Neural-network predictions for known or invented materials:

Zr9Ni18Ag4Ir2 [R-3m, rhombohedral] was studied in ML-r2SCAN, where its predicted VBM–CBM gap equals 0.00 eV.

GdVO2(SeO3)2 [P21/m, monoclinic] was studied in ML-HSE06, where its predicted VBM–CBM gap equals 3.17 eV.